Estimates, from a fitted model

# ML-estimated volume per atom [Å³ per atom]; ML-estimated shear modulus [GPa]; ML-estimated incompressibility [gigapascals]; ML-estimated Debye temperature θ_D [K]; ML-estimated highest optical phonon frequency [cm-1]
Pt0.03Ni2.97Ge [Pm-3m] is 11.39 85 193 446 293
Dy1 Pt1 Sb2 is 23.0 33.9 99 210 180
Cr1.881Bi0.099Se3 is 19.95 35.1 63 271 282
K1 Na1 O5 Ta1 Tb1 is 14.82 43.9 86 368 811
K3TcF7 is 15.84 14.9 32.2 285 571
Au5 Cu7 O2 is 13.94 28.8 132 191 393
K8 O6 Ti1 is 19.49 17.0 38.9 321 533
As5 O5 Pr9 is 22.5 41.6 86 276 366
Pt2 Ti1 is 15.21 91 218 309 210
Br1 H2 O2 Tb1 is 13.02 29.6 58 315 2335
C2 N4 P1 Sm1 is 14.09 36.6 78 392 1921
Ga1 Na1 S8 W2 is 24.5 10.9 22.5 194 512
Hg2H9C6N12Cl is 11.80 7.4 16.6 213 3640
Al2 H5 K1 P2 S11 is 20.4 9.6 14.7 250 1843
Ba4.5Ca0.5Al5Sn [P-6m2, no. 187] is 31.8 19.4 31.6 220 281
ErAu3 [Pnma] is 19.00 35.5 118 188 160